## AlPSb (Sb content 50%)/In0.875Al0.125As0.5625P0.4375 heterojunction grown on InP(001)
ML-HSE06 with spin–orbit coupling results
remark: this method failed a lab check
CBM of the second layer relative to the first layer: -0.43 eV

## AlAs0.875Sb0.125/In0.0625Al0.9375As0.9375P0.0625 on Ge(110)
ML-HSE06 with spin–orbit coupling results
remark: this method failed a lab check
CBM of the second layer relative to the first layer: 0.06 eV

## In0.3125Ga0.6875As0.4375P0.5625/Al0.5625Ga0.4375As0.1875P0.8125 heterojunction grown on AlP(001)
ML-HSE06 with spin–orbit coupling results
remark: this method failed a lab check
CBM of the second layer relative to the first layer: -0.16 eV

## In0.125Al0.1875Ga0.6875As/AlGaAs (Al content 43.75%) heterojunction grown on In0.125Ga0.875As(001)
ML-HSE06 with spin–orbit coupling results
remark: this method failed a lab check
CBM of the second layer relative to the first layer: 0.35 eV

## InP/Zn0.75Mg0.25Se on Si(001)
ML-HSE06 with spin–orbit coupling results
remark: this method failed a lab check
CBM of the second layer relative to the first layer: 0.29 eV

## CdMgSe (Cd content 31.25%)/HgMgS (Hg content 68.75%) heterojunction grown on Zn0.25Cd0.75Se(001)
ML-HSE06 with spin–orbit coupling results
remark: this method failed a lab check
CBM of the second layer relative to the first layer: -1.17 eV

## Al0.9375Ga0.0625As0.5P0.5/AlP heterojunction grown on GaAs(001)
ML-HSE06 with spin–orbit coupling results
remark: this method failed a lab check
CBM of the second layer relative to the first layer: -0.24 eV

## InAsP (P content 81.25%)/In0.75Al0.25As0.9375P0.0625 heterojunction grown on InP(001)
ML-HSE06 with spin–orbit coupling results
remark: this method failed a lab check
CBM of the second layer relative to the first layer: -0.01 eV

## InGaAs (In content 68.75%)/SiGe (Ge content 65.625%) heterojunction grown on Si0.25Ge0.75(001)
ML-HSE06 with spin–orbit coupling results
remark: this method failed a lab check
CBM of the second layer relative to the first layer: 0.44 eV

## GaAsSb (Sb content 50%)/Hg0.3125Zn0.5Mg0.1875S0.5625Te0.4375 heterojunction grown on InP(001)
ML-HSE06 with spin–orbit coupling results
remark: this method failed a lab check
CBM of the second layer relative to the first layer: -0.16 eV

## Al0.125Ga0.875As0.5625Sb0.4375/In0.375Al0.5Ga0.125As0.25P0.75 heterojunction grown on Ge(001)
ML-HSE06 with spin–orbit coupling results
remark: this method failed a lab check
CBM of the second layer relative to the first layer: -0.08 eV

## ZnTe/MgSeTe (Te content 68.75%) heterojunction grown on InP(001)
ML-HSE06 with spin–orbit coupling results
remark: this method failed a lab check
CBM of the second layer relative to the first layer: -0.22 eV

## In0.25Al0.125Ga0.625As/Hg0.5Zn0.375Mg0.125S heterojunction grown on In0.5625Ga0.4375P(001)
ML-HSE06 with spin–orbit coupling results
remark: this method failed a lab check
CBM of the second layer relative to the first layer: -0.55 eV

## CdZnO (Cd content 12.5%)/AlGaN (Al content 31.25%) heterojunction grown on AlN(0001)
ML-HSE06 with spin–orbit coupling results
remark: this method failed a lab check
CBM of the second layer relative to the first layer: 1.13 eV

## In0.5Ga0.5As0.9375Sb0.0625/MgSSe (Se content 75%) heterojunction grown on InP(110)
ML-HSE06 with spin–orbit coupling results
remark: this method failed a lab check
CBM of the second layer relative to the first layer: 0.99 eV

## InGaP (In content 25%)/InP heterojunction grown on GaAs(110)
ML-HSE06 with spin–orbit coupling results
remark: this method failed a lab check
CBM of the second layer relative to the first layer: -0.33 eV

## InGaP (In content 50%)/InGaAs (In content 75%) heterojunction grown on GaAs0.5625P0.4375(001)
ML-HSE06 with spin–orbit coupling results
remark: this method failed a lab check
CBM of the second layer relative to the first layer: -0.70 eV

## AlAs/Al0.875Ga0.125As0.5625P0.4375 heterojunction grown on In0.125Al0.875Sb(001)
ML-HSE06 with spin–orbit coupling results
remark: this method failed a lab check
CBM of the second layer relative to the first layer: -0.16 eV

## MgZnO (Mg content 25%)/ZnO heterojunction grown on Cd0.125Zn0.875O(0001)
ML-HSE06 with spin–orbit coupling results
remark: this method failed a lab check
CBM of the second layer relative to the first layer: -0.36 eV

## In0.1875Ga0.8125As0.25Sb0.75/InGaAs (In content 87.5%) heterojunction grown on GaSb(001)
ML-HSE06 with spin–orbit coupling results
remark: this method failed a lab check
CBM of the second layer relative to the first layer: -0.54 eV

## AlAsSb (Sb content 18.75%)/In0.5625Ga0.4375As0.3125P0.6875 heterojunction grown on InP(001)
ML-HSE06 with spin–orbit coupling results
remark: this method failed a lab check
CBM of the second layer relative to the first layer: -0.37 eV

## SnGe (Ge content 78.125%)/GaAs0.0625P0.75Sb0.1875 heterojunction grown on Si(001)
ML-HSE06 with spin–orbit coupling results
remark: this method failed a lab check
CBM of the second layer relative to the first layer: 0.24 eV

## MgS0.3125Te0.6875/CdS0.3125Te0.6875 on GaAs(110)
ML-HSE06 with spin–orbit coupling results
remark: this method failed a lab check
CBM of the second layer relative to the first layer: -0.77 eV

## GaN/In0.0625Al0.8125Ga0.125N heterojunction grown on AlN(0001)
ML-HSE06 with spin–orbit coupling results
remark: this method failed a lab check
CBM of the second layer relative to the first layer: 0.77 eV

## In0.5Al0.5P/Cd0.25Mg0.75S on In0.5625Al0.4375P(001)
ML-HSE06 with spin–orbit coupling results
remark: this method failed a lab check
CBM of the second layer relative to the first layer: 0.03 eV

## GaAs/SiGe (Ge content 53.125%) heterojunction grown on InAs(110)
ML-HSE06 with spin–orbit coupling results
remark: this method failed a lab check
CBM of the second layer relative to the first layer: 0.04 eV

## AlAs0.0625P0.9375/GaAs on In0.9375Ga0.0625P(110)
ML-HSE06 with spin–orbit coupling results
remark: this method failed a lab check
CBM of the second layer relative to the first layer: -0.21 eV

## InAlSb (In content 25%)/InAlSb (In content 50%) heterojunction grown on In0.875Al0.125As(001)
ML-HSE06 with spin–orbit coupling results
remark: this method failed a lab check
CBM of the second layer relative to the first layer: -0.05 eV

## Al0.125Ga0.875P/In0.25Al0.75P on In0.625Al0.375P(001)
ML-HSE06 with spin–orbit coupling results
remark: this method failed a lab check
CBM of the second layer relative to the first layer: -0.01 eV

## InGaAs (In content 56.25%)/InGaAs (In content 18.75%) heterojunction grown on InP(001)
ML-HSE06 with spin–orbit coupling results
remark: this method failed a lab check
CBM of the second layer relative to the first layer: 0.11 eV

## In0.875Ga0.125As0.875Sb0.125/AlGaSb (Al content 43.75%) heterojunction grown on GaSb(110)
ML-HSE06 with spin–orbit coupling results
remark: this method failed a lab check
CBM of the second layer relative to the first layer: 1.29 eV

## In0.1875Al0.3125Ga0.5As/AlAsSb (Sb content 56.25%) heterojunction grown on Ge(110)
ML-HSE06 with spin–orbit coupling results
remark: this method failed a lab check
CBM of the second layer relative to the first layer: -0.27 eV